Estimates for ideal, clean interfaces

At the ML-estimated r2SCAN+rVV10 level, F-43m gallium phosphide (110) grown on I41/a calcium tungstate (001) shows a work of separation (WoS) of 0.61 J m⁻².